ML estimates for materials that may not exist (not calculations)

* Mo2N on top of Cd2SeTe(001): ML-r²SCAN interface energy per unit area 0.98 J m-2
* Cu5V2O10 (P-1): ML-HSE optical dielectric constant 4.46
* Ca7ThSi15 (P-3m1): ML-r²SCAN (remark: without LO-TO splitting) highest Γ-point phonon frequency 437 cm^-1
* Cu3Au(111) deposited on YVO4(100) (zircon structure): ML-r2SCAN+rVV10 (remark: this method failed a lab check) interfacial work of separation 0.67 J m-2
* Sr2Ta2Mo2Ir2O15 (R32): ML-r²SCAN estimated E_g 1.05 eV
* In0.3125Ga0.6875As0.375P0.625/In0.1875Ga0.8125P0.6875Sb0.3125 heterostructure grown on Ge(110): ML-HSE06 + spin-orbit coupling (remark: this method failed a lab check) valence band step from the second layer to the first layer -0.47 eV
* Co9Ge4Fe2 (I-42m), (110) surface: ML-RPBE specific surface energy 1.43 J m-2
* Li2CaTiO4 (Pmn21): ML-r²SCAN (remark: without LO-TO splitting) highest Γ-point phonon frequency 785 cm^-1
* cubic HoTe(100)/hexagonal AlN(10-10) interface, coincidence cell 4: ML-r2SCAN+rVV10 with HSE06 band edges (remark: this method failed a lab check; 4f levels left out) electron Schottky barrier 2.17 eV
* fcc Au(111)/tetragonal BaTiO3(110): ML-r2SCAN+rVV10 (remark: this method failed a lab check) interfacial work of separation 0.72 J m-2
* Na4Hg3ZnGa4S12 (C2/c), (001) surface: ML-r²SCAN specific surface energy 0.36 J m-2
* ZnMoN2 (P63mc), temperature: 300: ML-r²SCAN direction-averaged phonon thermal conductivity of the isotopically pure crystal at 300 K from the Boltzmann transport equation with r2SCAN 23.0 W/(m K)
* YSi on top of O-terminated diamond(001): ML-r²SCAN interface energy per unit area -4.55 J m-2
* Rb3PaAuI8Br (P-1): ML-HSE optical dielectric constant 3.73
* In0.5Ga0.5As0.9375Sb0.0625/GaAsSb (Sb content 56.25%) heterostructure grown on InP(001): ML-HSE06 + spin-orbit coupling (remark: this method failed a lab check) conduction band step from the first layer to the second layer 0.50 eV
* monolayer BiOI on Sn(101): ML-r2SCAN+rVV10 W_ad (unrelaxed) 0.27 J m-2
* amorphous SiO2/HfO2 with an oxide layer of 75% Th and 25% La: ML-r²SCAN (remark: a learned potential made the glass; this method failed a lab check; the HfO2 is largely crystalline) ΔV_th -0.457 V
* Ti(11-20)/1L-PtSe2 contact: ML-r2SCAN+rVV10 with HSE06 band edges (remark: this method failed a lab check) electron Schottky barrier 1.78 eV
* amorphous GeSb (atomic ratio Ge:Sb = 85:15): ML-r2SCAN+D3 (remark: a learned potential made the glass) estimated band gap excluding tail states 1.21 eV
* YbY3In6As2 (Pmma): ML-HSE estimated E_g 0.00 eV
* Ga2HfO5 (Cmcm): ML-PBE0 (remark: without LO-TO splitting) highest Γ-point phonon frequency 823 cm^-1
* CdMg16As7N24 (Pm): ML-r2SCANh estimated E_g 1.13 eV
* HgTe (P63mc), (11-20) surface: an ML model of the study of adsorption in HSE06+D4 (starting from r2SCAN+rVV10's structures) energy of adsorption of CO from the D4-corrected HSE06 hybrid functional -0.17 eV
* β-(Al0.75In0.25)2O3/β-Al1.25In0.25Ga0.5O3 heterostructure grown on β-Ga2O3(−201): an ML model of a dielectric-dependent hybrid + spin-orbit coupling (remark: this method failed a lab check) conduction band step from the first layer to the second layer -0.24 eV
* Ra7BeCa16F48 (Cm): ML-HSE estimated E_g 8.30 eV
* C12H12N4O7 (P21): ML-r²SCAN (remark: without LO-TO splitting) highest Γ-point phonon frequency 3376 cm^-1
* β-(In0.25Ga0.75)2O3/β-(In0.125Ga0.875)2O3 heterostructure grown on β-Al0.5Ga1.5O3(010): an ML model of a dielectric-dependent hybrid + spin-orbit coupling (remark: this method failed a lab check) valence band step from the second layer to the first layer 0.09 eV
* In0.3125Al0.625Ga0.0625P/Al0.8125Ga0.1875As0.3125P0.6875 on GaAs(001): ML-HSE06 + spin-orbit coupling (remark: this method failed a lab check) conduction band step from the first layer to the second layer -0.11 eV
* VTaO5 (P4/n): ML-r2SCAN+U+rVV10 average linear thermal expansion coefficient at 300 K 12.3 ppm/K
* CoSi2 on top of N-terminated diamond(110): ML-r²SCAN interface energy per unit area 5.07 J m-2
* GeO2 (Pbcn), nitrogen on the germanium site (N_Ge): ML-DD-RSH-CAM (remark: further charges may be stable) (0/-1) defect level above the top of the valence band 3.81 eV
* BaSrSn2F12 (Cc): ML-HSE optical dielectric constant 2.14